A fitted model's guesses for known or invented materials (not simulated directly):

| Formula | Space group | Case | Functional | Remark | Result |
|---|---|---|---|---|---|
| tetragonal Ag2CuY | #139 | (110) surface plane | ML-r2SCAN meta-GGA | - | surface energy γ 1.07 J/m2 |
| triclinic MgO16Sn2Sr2V4Zn2 | #1 | - | ML-HSE06 hybrid DFT | - | predicted Eg 2.37 eV |
| Pnma NiSi(001) on Fm-3m SrO(100) | - | - | ML-r2SCAN+rVV10 with HSE06 band edges | this method failed a lab check | Ec − EF at the interface 0.93 eV |
| Al3CdGaAs4O | P-4m2 | Cd migration by the vacancy mechanism, charge: 2, path: the easiest | ML-r2SCAN on a learned potential's paths | - | migration barrier 0.86 eV |